Estimates, from a fitted model

For each compound: ML-estimated band gap [eV]; ML-estimated atomic volume [Å³]; ML-estimated linear coefficient of thermal expansion [10⁻⁶/K]; ML-estimated bulk modulus K [GPa]; ML-estimated room-temperature thermal conductivity [W/(m K)]
Ir0.1Si0.9O2: 3.24 12.84 9 53 5.6
Mg2Hg2ZnTe5: 1.32 31.8 5.9 40 0.78
Er2Co3O6: 2.58 12.05 10 150 3.71
SrKInSe3: 2.64 30.7 20 25 1.10
Nd0.5Tb0.5V2BiO8: 2.65 14.09 6.0 110 1.94
CaMn3.92Fe0.08Cu3O12: 0.83 9.42 9 210 4.60
BiSBr0.8Cl0.2: 1.87 26.4 22 28 0.73
As1 O1 P1: 2.42 19.79 16 18 7.5